Machine-learning estimates, not calculations

According to surrogate r2SCAN+rVV10, Mn$_2$Au(103) covered by TaSi$_2$(10$\bar{1}$0) has a work of separation of 2.88 J/m². At the surrogate r2SCAN+rVV10 level, Pb(100) covered by Pd$_3$S(001) shows a work of separation of 2.33 J/m². According to surrogate r2SCAN+rVV10, TaN(10$\bar{1}$1) (P$\bar{6}$m2) covered by ThGe(100) has a work of separation of 2.87 J/m². At the surrogate r2SCAN+rVV10 level, hexagonal MoS$_2$(0001) covered by Hf(0001) (remark: this method failed a lab check: work of separation) shows a work of separation of 2.86 J/m². At the surrogate r2SCAN+rVV10 level, NiGe(001) covered by TiSb$_2$(101) shows a work of separation of 1.83 J/m². At the surrogate r2SCAN+rVV10 level, HgCdTe$_2$(100) [zincblende (110)] covered by Hf$_3$AlN(010) (remark: this method failed a lab check: work of separation) shows a work of separation of 2.49 J/m². At the surrogate r2SCAN+rVV10 level, Pm-3m TiTc(100) on Fm-3m LaSe(100) shows a work of separation of 2.45 J/m². According to surrogate r2SCAN+rVV10, the interface between Sr(111) and CaTiO$_3$(100) (remark: this method failed a lab check: a work of adhesion's change between two substrates) has a work of separation of 1.17 J/m².